{"formula": "HfTiPd", "sg": "Cmcm", "case": "(010) face", "xc": "an ML model of the study of adsorption in HSE06+D4 (starting from r2SCAN's structures)", "adsorption energy of OH by HSE06+D4 [eV]": -2.29}
{"formula": "VMnRuIr", "sg": "F-43m", "case": "(110) face", "xc": "an ML model of the study of adsorption in HSE06+D4 (starting from r2SCAN's structures)", "adsorption energy of H by HSE06+D4 [eV]": -1.04}
{"formula": "Hf3Ta2Nb25C20", "sg": "C2/m", "case": "(100) face", "xc": "an ML model of the study of adsorption in HSE06 (starting from r2SCAN's structures)", "adsorption energy of CO by HSE06 [eV]": -3.69}
{"formula": "FeCoRh2", "sg": "P4/mmm", "case": "(100) face", "xc": "ML-RPBE", "adsorption energy of N by RPBE [eV]": -0.19}